{"formula": "LiLaVO4", "sg": "Imma", "case": "(101) surface", "xc": "ML-r2SCAN", "E_vac − E_VBM [eV]": 2.70}
{"formula": "SrInAlO4", "sg": "Cmcm", "case": "(112) surface", "xc": "ML-r2SCAN", "E_vac − E_VBM [eV]": 5.49}
{"formula": "F4 K1 Mg11 Na1 O10", "sg": "P-3m1", "case": "(0001) facet", "xc": "ML-r2SCAN", "E_vac − E_VBM [eV]": 2.34}
{"formula": "Al1 Cd1 F6 Rb1", "sg": "Pnma", "case": "(211) facet", "xc": "ML-r2SCAN", "E_vac − E_VBM [eV]": 8.06}